# Learned estimates of DFT results for known or invented materials

R-3m CaGa2As2(10-14) on R-3m Ca2Pt3O8(0001) / ML-r2SCAN+rVV10 with HSE06 band edges / valence-band offset (CaGa2As2 minus Ca2Pt3O8): 2.58 eV
amorphous As16Se8S76 / ML-hybrid DFT (HSE06) (remark: a learned potential made the glass) / predicted bandgap without tail states: 2.88 eV
glassy Sn26.1Bi8.7O65.2 / ML-DFT (r2SCAN) (remark: a learned potential made the glass) / low-frequency dielectric constant: 17.2
PdSiSe3 (space group C2/m, No. 12), H_i / an ML model of the study of a defect (r2SCAN+rVV10, against HSE06's band edges, with one trapped carrier's self-interaction removed) (remark: further charges may be stable) / ΔEf of the defect at midgap under optimal growth conditions for its formation: 1.26 eV
glassy Al18.7Y15.2Si5.1O61 / ML-r2SCAN+rVV10 (remark: a learned potential made the glass) / ρ: 3.93 g/cc
IrCd16Fe15O16S16 (space group P1, No. 1) / ML-DFT (r2SCAN) / elastic shear modulus: 22.0 GPa
glassy B25.7Ba10Sr7.8O56.4 / ML-r2SCAN with HSE06's shift (remark: a learned potential made the glass; this method failed a lab check) / predicted band gap energy by the Tauc method: 6.05 eV
glassy Al14.7Si11.8Ti9.3O64.2 / ML-DFT (r2SCAN) (remark: a learned potential made the glass) / ΔE_form: -3.03 eV per atom
PtNd4O7 (space group P-421m, No. 113) / ML-DFT (r2SCAN) / elastic shear modulus: 53 GPa
AlBeZnLiS4 (space group Pc, No. 7) / ML-DFT (r2SCAN) / bulk modulus K: 69 GPa
NaTaO3/CaHf0.25Ti0.75O3 heterojunction (substrate: BAlO3(001)) / an ML model of a dielectric-dependent hybrid + spin-orbit coupling (remark: this method failed a lab check) / valence-band offset (NaTaO3 minus CaHf0.25Ti0.75O3): -0.32 eV
MgBSbP2 (space group P-1, No. 2), B vacancy migration, ion charge: 3, path: the easiest / ML-r2SCAN+rVV10 on a learned potential's paths / migration energy: 1.61 eV
VNi3(001)/monoclinic HfZrO4(001) [ferroelectric hafnia (100)] stack / ML-r2SCAN+rVV10 (remark: this method failed a lab check) / interface separation energy: 2.76 J/m²
ScNaSe2 (space group C2/m, No. 12) / ML-DD-r2SCANH with spin-orbit coupling / predicted VBM–CBM gap: 2.56 eV
Sr2BaO3 (space group Immm, No. 71), T = 300 K / ML-DFT (r2SCAN) / lattice thermal conductivity κl in the absence of isotopic disorder: 3.9 W/m-K
Sc2AgKO4 (space group P-3m1, No. 164), N_O / an ML model of the study of a defect (r2SCAN, against HSE06's band edges) (remark: further charges may be stable) / ΔEf of the defect at midgap under optimal growth conditions for its formation: 4.25 eV
NiCoFeSc (space group C2/m, No. 12) / ML-DFT (r2SCAN) / bulk resistivity at room temperature: 24.0 μΩ cm
glassy AsTeSe (atomic ratio As:Te:Se = 12:5:83) / ML-r2SCAN+rVV10 (remark: a learned potential made the glass) / per-atom formation energy: 0.07 eV per atom
MgTi4Cu3P4 (space group P-3m1) / ML-DFT (r2SCAN) (remark: without LO-TO splitting) / highest phonon wavenumber at q = 0 (without LO–TO splitting): 389 cm⁻¹
K2ThTeS2 (space group C2/m) / ML-r2SCAN+rVV10 / hole effective mass mh*: 1.59 m0
PtF4 (platinum(IV) fluoride) (space group Fdd2, No. 43) / ML-PBEsol+U / ε(0): 4.62
Pd8La3Sr (space group R3m, No. 160), (10-11) surface plane / ML-DFT (r2SCAN) / vacuum work function: 2.84 eV
Pb4U2Sc4Ra2O21 (space group R3m, No. 160), O vacancy migration, ion charge: -2, path: the easiest / ML-r2SCAN+U on a learned potential's paths / migration energy: 0.81 eV
Ta2K5S4Br9 (space group Immm, No. 71) / ML-hybrid DFT (HSE06) / predicted VBM–CBM gap: 2.69 eV